# Values estimated by a neural network for real and hypothetical materials (not simulated directly)

We ran ML-r2SCAN on Rb8Pb3MgCl16 (#12) and found that its electronic permittivity by r2SCAN is 2.76. When SrB2Se4 (#14) is calculated with ML-HSE06, the electronic permittivity is 5.69. We ran ML-r2SCAN on NaP3O8 (#147) and found that its electronic permittivity by r2SCAN is 2.52. When Ca2ScTaSnGeO10 (#225) is calculated with ML-r2SCAN, the electronic permittivity is 4.09. When Y(IO3)3 (P21/c) is calculated with ML-r2SCAN, the electronic permittivity is 3.70. We ran ML-r2SCAN on Li2LaYO4 (#122) and found that its electronic permittivity by r2SCAN is 4.01. We ran ML-HSE06 on EuSbO4 (#15) and found that its electronic permittivity is 4.01. We ran ML-r2SCAN on Rb2C2O4 (P21/c) and found that its electronic permittivity is 2.35. We ran ML-r2SCAN on silver antimony diselenide (AgSbSe2) (#15) and found that its electronic permittivity is 12.7. When holmium(III) arsenate (HoAsO4) (#11) is calculated with ML-r2SCAN, the electronic permittivity by r2SCAN is 3.37. We ran ML-r2SCAN on BeZnHgGe2P8 (#150) and found that its electronic permittivity by r2SCAN is 12.3. We ran ML-r2SCAN+U on ZnMn2UO6 (#146) and found that its electronic permittivity is 5.26. We ran ML-r2SCAN on PtIn6As2O8 (#225) and found that its electronic permittivity is 7.45. We ran ML-r2SCAN+U and HSE06 on Cs3KPo3SeO12 (#161) and found that its electronic permittivity is 3.49. We ran ML-HSE06 on MgNiSiO4 (Imma) and found that its electronic permittivity is 3.31. We ran ML-HSE06 on GdSc2AuO6 (#29) and found that its electronic permittivity is 4.70. When Mg2Sc2Te5 (#15) is calculated with ML-r2SCAN, the electronic permittivity by r2SCAN is 9.6. When Ra3(SbO4)2 (#159) is calculated with ML-r2SCAN, the electronic permittivity is 3.25. When MgZnMo2N4 (R3m) is calculated with ML-r2SCAN, the electronic permittivity by r2SCAN is 12.6. We ran ML-HSE06 on Ag2TaSbO6 (#195) and found that its electronic permittivity is 4.26. We ran ML-r2SCAN on Ra2SrB6O12 (#167) and found that its electronic permittivity is 2.66. We ran ML-HSE06 on TlY2BiO7 (#14) and found that its electronic permittivity is 4.61. When CaGaNbO5 (#15) is calculated with ML-HSE06, the electronic permittivity is 3.89. When Sm3(BO3)S3 (#2) is calculated with ML-HSE06, the electronic permittivity is 5.18. We ran ML-r2SCAN on MgAg2Ge2PbS6 (#19) and found that its electronic permittivity by r2SCAN is 6.93. When Sr2SnSe3 (#71) is calculated with ML-HSE06, the electronic permittivity is 7.81. When ThSiO4 (Cmmm) is calculated with ML-r2SCAN, the electronic permittivity by r2SCAN is 4.32. We ran ML-r2SCAN on BaAlBCN4 (P-1) and found that its electronic permittivity is 3.76. When NbVO5 (#14) is calculated with ML-r2SCAN+U, the electronic permittivity is 4.80. We ran ML-PBEsol+U on InCrNbO7 (#148) and found that its electronic permittivity is 4.50. When Ca2InNb3O10 (#11) is calculated with ML-r2SCANh, the electronic permittivity is 4.80. When Cd2Sr2P2O (#139) is calculated with ML-r2SCAN and r2SCAN+rVV10, the electronic permittivity is 8.1.